Neural-network predictions for materials that may not exist

ML-r2SCAN with HSE06 band edges gives substitutional holmium on the calcium site in monoclinic CaLaGa3S7 [No. 4] (in the growth that favours it most) (remark: further charges may be stable) a defect formation energy with EF halfway between the VBM and CBM of 0.3 eV.

ML-r2SCAN+rVV10 with HSE06 band edges gives a native cadmium interstitial in monoclinic BaZn2Cd3Te6 [No. 9] (in the growth that favours it most) (remark: further charges may be stable) a defect formation energy with EF halfway between the VBM and CBM of 1.3 eV.

an ML model of the study of a defect (r2SCAN, against HSE06's band edges) predicts that hydrogen in an interstitial position in cubic La3Cu3Sb4 [No. 220] (remark: further charges may be stable) has an E_form (mid-gap Fermi level, growth conditions favoring the defect) of 1.4 eV.

ML-r2SCAN with HSE06 band edges predicts that substitutional chlorine on the oxygen site in hexagonal Mg2Mo3O8 [No. 186] (in the growth that favours it most) (remark: further charges may be stable) has a defect formation energy with EF halfway between the VBM and CBM of 0.8 eV.

an ML model of the study of a defect (r2SCAN, against HSE06's band edges) gives substitutional aluminum on the germanium site in cubic Y2Ge2O7 [No. 227] (remark: further charges may be stable) an E_form (mid-gap Fermi level, growth conditions favoring the defect) of 0.0 eV.

ML-r2SCAN+rVV10 with HSE06 band edges predicts that Se on Na's site in RbKNa2Se2 [P4mm] (in the growth that favours it most) (remark: further charges may be stable) has a defect formation energy with EF halfway between the VBM and CBM of 1.5 eV.

ML-r2SCAN with HSE06 band edges gives a native scandium interstitial in triclinic Al5ScN6 [No. 1] (in the growth that favours it most) (remark: further charges may be stable) a defect formation energy with EF halfway between the VBM and CBM of 3.3 eV.

ML-r2SCAN with HSE06 band edges gives Pr on Ba's site in BaBeO2 [Fmmm] (in the growth that favours it most) (remark: further charges may be stable) a defect formation energy with EF halfway between the VBM and CBM of -1.0 eV.